SrMnP4O12 (No. 15) by ML-HSE06 -> clamped-ion dielectric permittivity ε(∞) 2.45